Estimated by a model fitted to DFT

## Rh(001) on TaN-ended TaN(10−11) (tungsten carbide structure)
ML-predicted r²SCAN+rVV10 results
remark: this method has passed no lab check, and failed one on pairs that react
reversible work per unit area to separate the interface into two free surfaces: 4.37 J m-2

## hexagonal WN(0001)/trigonal SrMg₂Sb₂(0001) interface
ML-predicted r²SCAN+rVV10 results
remark: this method failed a lab check: work of separation
work per unit area to separate the interface into two free surfaces: 2.34 J m-2